Estimated by a model fitted to DFT

We ran ML-estimated r2SCAN+rVV10 on a film of Fm3̄m Au(100) on P2₁/c NdS₂(100) (remark: this method failed a lab check: work of separation) and found that its ideal work of separation is 1.1 J m-2. We ran ML-estimated r2SCAN+rVV10 on a film of P6₃/mmc MoTe₂(0001) on P3̄m1 CaZn₂P₂(0001) and found that its ideal work of separation is 0.4 J m-2. We ran ML-estimated r2SCAN+rVV10 on the B-terminated W₂B(001)–Co(0001) interface (remark: this method has passed no lab check, and failed one on pairs that react) and found that its ideal work of separation is 4.65 J m-2. When a film of F4̄3m ZnSe(110) on F4̄3m DyNiSb(110) is calculated with ML-estimated r2SCAN+rVV10, the ideal work of separation is 1.03 J m-2. When a film of Pm3̄m Pd₃Sn(111) on Fm3̄m AcH₂(111) is calculated with ML-estimated r2SCAN+rVV10, the ideal work of separation is 2.22 J m-2. We ran ML-estimated r2SCAN+rVV10 on a film of P4/mmm NbIr(110) on Aem2 Bi₂TeO₅(100) (remark: this method failed a lab check: work of separation) and found that its ideal work of separation is 2.18 J m-2. We ran ML-estimated r2SCAN+rVV10 on P63/mmc AuSn(0001) on Pm-3m Sr3BiN(100) (remark: this method failed a lab check: work of separation) and found that its ideal work of separation is 1.59 J m-2. We ran ML-estimated r2SCAN+rVV10 on Im-3m Mo(111) on Pm-3m SrHg(100) and found that its ideal work of separation is 2.57 J m-2. When a film of Pnma SrZnO₂(001) on P6₃/mmc YSF(0001) is calculated with ML-estimated r2SCAN+rVV10, the ideal work of separation is 1.37 J m-2. We ran ML-estimated r2SCAN+rVV10 on a film of P4̄2₁c Pd₄S(110) on Pm3̄m Ba₃SnO(100) and found that its ideal work of separation is 2.66 J m-2. We ran ML-estimated r2SCAN+rVV10 on Cmcm CaAg(010) on R-3c AlF3(10-14) (remark: this method failed a lab check: work of separation) and found that its ideal work of separation is 0.91 J m-2. We ran ML-estimated r2SCAN+rVV10 on a film of F4̄3m CdTe(110) on P4̄m2 CdZnTe₂(112) [zincblende (110)] and found that its ideal work of separation is 0.81 J m-2. When a film of Im3̄m Nb(100) on P3̄m1 SrMg₂Bi₂(0001) is calculated with ML-estimated r2SCAN+rVV10 (remark: this method failed a lab check: work of separation), the ideal work of separation is 2.05 J m-2. We ran ML-estimated r2SCAN+rVV10 on Zn(0001) on WB(112) (α-MoB structure) (remark: this method has passed no lab check, and failed one on pairs that react) and found that its ideal work of separation is 2.19 J m-2. We ran ML-estimated r2SCAN+rVV10 on a film of Pnma Ir₂Si(001) on P6₃/mmc Be(0001) and found that its ideal work of separation is 3.79 J m-2. We ran ML-estimated r2SCAN+rVV10 on a film of Fm3̄m CoSi₂(111) on Cmcm Nb₂B₃(010) and found that its ideal work of separation is 4.1 J m-2. When a film of Fd3̄m YNi₂(100) on Fm3̄m Pb(100) is calculated with ML-estimated r2SCAN+rVV10, the ideal work of separation is 2.13 J m-2. When a film of Fm3̄m PtSn₂(110) on R3c BiFeO₃(112̄0) is calculated with ML-estimated r2SCAN+rVV10 (remark: this method failed a lab check: work of separation), the ideal work of separation is 0.97 J m-2. When a film of P6₃/mmc Lu(101̄1) on P6₃/mmc Ti₂GaN(0001) is calculated with ML-estimated r2SCAN+rVV10, the ideal work of separation is 3.38 J m-2. We ran ML-estimated r2SCAN+rVV10 on a film of P2₁/m MoTe₂(001) on P6₃/mmc V₂GaC(0001) and found that its ideal work of separation is 2.14 J m-2. When Fm-3m NbN(100) on P63/mmc Ti2GaC(0001) is calculated with ML-estimated r2SCAN+rVV10, the ideal work of separation is 3.73 J m-2. When a film of Cmcm SnSe(010) on Ibam Ba₂ZnAs₂(010) is calculated with ML-estimated r2SCAN+rVV10, the ideal work of separation is 0.65 J m-2. When a film of Fm3̄m Yb(111) on P6₃/mcm Zr₅Si₃(101̄0) is calculated with ML-estimated r2SCAN+rVV10, the ideal work of separation is 2.22 J m-2. We ran ML-estimated r2SCAN+rVV10 on a film of Fm3̄m DyH₂(111) on I4/mmm Pt₂Si(100) and found that its ideal work of separation is 2.65 J m-2. When a film of P6̄m2 TaN(112̄0) on Cmcm ZrSi(001) is calculated with ML-estimated r2SCAN+rVV10, the ideal work of separation is 4.26 J m-2. When a film of I4/mmm HfH₂(112) on F4̄3m TiNiSn(110) is calculated with ML-estimated r2SCAN+rVV10 (remark: this method failed a lab check: work of separation), the ideal work of separation is 2.55 J m-2. We ran ML-estimated r2SCAN+rVV10 on a film of P3̄m1 SiTe₂(101̄0) on Pm3̄m TbMg(110) and found that its ideal work of separation is 1.95 J m-2. We ran ML-estimated r2SCAN+rVV10 on the TiAl-terminated Ti₃AlC(001)–RuAl(110) interface (remark: this method has passed no lab check, and failed one on pairs that react) and found that its ideal work of separation is 3.93 J m-2. We ran ML-estimated r2SCAN+rVV10 on a film of P4̄2₁c Pd₄Se(100) on P4/mmm FePt(001) and found that its ideal work of separation is 4.22 J m-2. We ran ML-estimated r2SCAN+rVV10 on Pnma HfSi(210) on Fm-3m Rb2TeCl6(100) (remark: this method failed a lab check: work of separation) and found that its ideal work of separation is 0.44 J m-2. When the NiSi₂(111)–Li(110) interface is calculated with ML-estimated r2SCAN+rVV10 (remark: this method has passed no lab check, and failed one on pairs that react), the ideal work of separation is 2.22 J m-2. When a film of I4/mcm CuAl₂(110) on P3₁21 GeO₂(101̄0) is calculated with ML-estimated r2SCAN+rVV10 (remark: this method failed a lab check: work of separation), the ideal work of separation is 2.95 J m-2.